The following values are all machine-learning estimates of the named functional's results, rather than calculations or measurements. Some random noise has been added.

Within the surrogate r2SCAN approximation, the minimum segregation energy (interface minus semiconductor interior, at the most favourable site) for one Mn atom in an interstitial position at the HfRu/Si(001) interface (remark: an idealized interface) takes the value -2.0 eV.
Surrogate r2SCAN puts the interfacial segregation energy (energy at the preferred interface site, taking the semiconductor interior as zero) for Zn at a site normally held by Si located at the Si(001)/Lu5Si3 boundary (remark: an idealized interface) at -2.10 eV.
The table lists the surrogate r2SCAN segregation energy (energy change on moving the dopant from inside the semiconductor to its most stable interface site) for Mn at an interstitial site where HfGe2 meets Si(001) (remark: an idealized interface) as about -2.0 eV.
Evaluating the bulk-to-interface segregation energy for interstitial Li at the junction of amorphous Y2O3 and SiGe(001) (remark: an idealized interface; a learned potential made the glass) with surrogate r2SCAN gives -0.9 eV.
Here the segregation energy per atom (most stable interface position minus a position inside the semiconductor) for an extra S atom between lattice sites where Ni3Sn4 (relaxed from COD 2106093) meets Si(111) (remark: an idealized interface) is given by surrogate r2SCAN as -2.7 eV.
